Within ML-DFT-r2SCAN, AlNi2Nd (C2/m) is found to have a mean atomic volume of 17.4 Å^3/atom.
Within ML-DFT-r2SCAN, PtRhFeY (I-4m2) is found to have a mean atomic volume of 17.2 Å^3/atom.
Fe4ZnGa9 (Cmmm) was studied in ML-DFT-PBEsol, where its mean atomic volume equals 14.6 Å^3/atom.
SnZn2Nb2Te13 (P2_1) was studied in ML-r2SCAN+rVV10, where its mean atomic volume equals 31.4 Å^3/atom.